Estimated by a model fitted to DFT

bixbyite In2O3 [Ia-3], Zn on In's site next to interstitial vanadium (V, which isn't a vacancy) / surrogate hybrid DFT (HSE06) / pairing energy for Fermi level at the conduction band minimum (isolated defects minus complex) 1.18 eV
monoclinic ZrO2 [P21/c], N on O's site next to Re on Zr's site / surrogate HSE06 / reaction energy gain for N_O(-1) + Re_Zr(-2) → N_O–Re_Zr(-3) -0.29 eV